Machine-learning estimates, not calculations

1. monoclinic ZrO2 (P21/c), Se on the O sublattice and substitutional Ga on the Zr site on neighbouring sites: ML-predicted HSE06 binding energy (positive if they attract) (Ga_Zr(-1) + Se_O(+2) → Ga_Zr–Se_O(+1)) 1.79 eV
2. ZnTe (F-43m), In interstitial in charge state +1, zinc-blende: estimated r2SCAN migration enthalpy 1.04 eV
3. monoclinic HfO2 (P21/c), Lu on Hf's site next to interstitial O: surrogate HSE06 binding energy (positive if they attract) (Lu_Hf(-1) + O_i(+2) → Lu_Hf–O_i(+1)) 0.91 eV
4. InP (F-43m), +2 state of W atom at an interstitial site, zinc-blende: ML-r2SCAN long-range migration barrier 1.26 eV
5. 4H-SiC (P63mc), Cu occupying one C site and a vacant Si site side by side: ML-HSE06 binding energy (positive if they attract) (between neutral defects) 4.12 eV
6. cubic In2O3, Te_O-Ti_In complex: estimated HSE06 binding energy (positive if they attract) (between neutral defects) 0.38 eV
7. wurtzite GaN (P63mc), Ga occupying one N site immediately neighbouring the Cr_i defect: ML-estimated HSE06 binding energy of the pair in charge state +2 1.69 eV
8. TiO2 (I41/amd), +1 state of mobile interstitial Al, anatase: ML-predicted r2SCAN hopping barrier for long-range diffusion 1.14 eV
9. zinc-blende GaP, Si_Ga + V_Ga complex in the -2 charge state: ML-predicted HSE06 long-range migration barrier 2.66 eV
10. C (Fd-3m), Lu on interstitial sites carrying total charge +1, diamond-cubic: ML-predicted r2SCAN migration barrier 3.2 eV
11. fluorite CaF2, -1 state of Sb atom at an interstitial site: ML-estimated HSE06 long-range migration barrier 0.72 eV
12. Ti (P63/mmc), N migration by the vacancy mechanism, hcp, on Ti's site, paired with a vacancy of Ti: ML-predicted r2SCAN migration barrier 1.49 eV
13. rock-salt MgO, complex of P on the Mg sublattice and the Ti_Mg substitutional defect at nearest-neighbour separation: surrogate HSE06 binding energy of the pair in charge state +1 0.75 eV
14. Hf0.5Zr0.5O2 in hafnia's polar orthorhombic form, with Hf and Zr in alternate (001) planes, titanium in place of one hafnium atom beside calcium replacing a zirconium atom: ML-HSE06 binding energy with the Fermi level at the host's own trapped hole's level 0.43 eV
15. bixbyite Y2O3, Ga_Y-Ga_Y pair: ML-HSE06 (remark: shallow levels aren't counted) thermodynamic charge transition level (-2/-3) from the valence band 5.59 eV
16. litharge-type SnO, W interstitial carrying total charge +2: surrogate r2SCAN migration energy 1.07 eV
17. α-quartz SiO2, C atom occupying a Si site next to a Li atom at an interstitial site: ML-HSE06 binding energy evaluated at mid-gap 0.23 eV
18. α-quartz GeO2 (P3121), interstitial Be atom with one Sc atom in place of a host Ge atom as its nearest neighbour: estimated HSE06 (remark: shallow levels aren't counted) transition level above valence band (+1/-1) 5.26 eV
19. wurtzite AlN, P at a site normally held by Al next to the Fe interstitial: surrogate HSE06 binding energy (positive if they attract) (P_Al(+2) + Fe_i(0) → P_Al–Fe_i(+2)) 0.43 eV
20. hafnon, HfSiO4, complex of an As_O substitution and a Cl_i interstitial: ML-HSE06 binding energy at E_F = mid-gap 1.68 eV
21. SnO2 (P42/mnm), Br migration by the interstitial mechanism, rutile, charge -1: ML-estimated HSE06 hopping barrier for long-range diffusion 0.39 eV
22. α-Al2O3, complex of the N interstitial and the H interstitial at nearest-neighbour separation: ML-HSE06 (remark: shallow levels aren't counted) thermodynamic charge transition level (+2/+1) from the valence band 2.27 eV
23. rhombohedral LaAlO3, complex of Sc at a site normally held by Al and substitutional Mo on the Al site at nearest-neighbour separation: ML-predicted HSE06 (remark: shallow levels aren't counted) transition level above valence band (+3/+2) 2.33 eV
24. zinc-blende SiGe, As_Si-Pd_Ge complex, an ordered alloy: estimated HSE06 (remark: shallow levels aren't counted) (+1/0) level measured from the valence band maximum 0.27 eV